Machine-learning estimates, not calculations

Within ML-estimated HSE06, vanadium migration by the interstitial mechanism in Sc2O3 [Ia-3] (bixbyite, charge +2) is found to have a migration barrier of 2.18 eV.
The Nb_Zr-Ti_Zr associate in monoclinic zirconium oxide was studied in ML-HSE06, where its association energy ((Nb_Zr-Ti_Zr)⁻ formed from Nb_Zr⁰ + Ti_Zr⁻, energy released on pairing) equals 0.07 eV.
Within estimated HSE06, the F_i-Na_i associate in α-quartz silicon dioxide is found to have an association energy ((F_i-Na_i)⁰ formed from F_i⁻ + Na_i⁺, energy released on pairing) of 1.41 eV.
The v_Hf-v_Hf associate in HfSiO4 (hafnium orthosilicate) [I41/amd] was studied in ML-estimated HSE06 (remark: shallow levels aren't counted), where its (0/2−) thermodynamic transition level above the valence band edge equals 1.81 eV.
P-vacancy-assisted migration of P-site Te in zinc-blende gallium(III) phosphide (-2 charge state) was studied in ML-predicted HSE06, where its migration barrier equals 3.18 eV.
Within surrogate HSE06, Br on C's site next to vanadium (V, which isn't a vacancy) on Si's site in 4H-SiC [P63mc] is found to have an association energy ((Br_C-vanadium_Si)⁰ formed from Br_C⁺ + vanadium_Si⁻, energy released on pairing) of 1.53 eV.
The Ga_Ca-W_Ca associate in CaF2 (calcium difluoride) [Fm-3m] was studied in ML-predicted HSE06, where its association energy (neutral defects, energy released on pairing) equals 1.23 eV.
Within ML-predicted HSE06, Y-vacancy-assisted migration of Y-site W in rhombohedral yttrium oxide fluoride (neutral) is found to have a migration barrier of 3.6 eV.